Surrogate-model predictions for known or invented materials (not simulated directly):

a-Si0.37Te0.46Se0.17 by ML-r2SCAN+D3 (remark: a learned potential made the glass) -> E_form -0.08 eV per atom
a-SiSrMgOxNy (Si:Sr:Mg = 83:13:4, O:N = 81:19) by ML-r2SCAN (remark: a learned potential made the glass) -> E_form -2.57 eV per atom
a-Ge0.43Si0.1S0.47 by ML-r2SCAN+D3 (remark: a learned potential made the glass) -> E_form -0.23 eV per atom
amorphous Ga21Te71S8 by ML-r2SCAN+D3 (remark: a learned potential made the glass) -> E_form -0.14 eV per atom